{"formula": "KCsH2Cl4", "sg": "#97", "xc": "ML-hybrid DFT (HSE06)", "estimated band-gap energy [eV]": 6.82}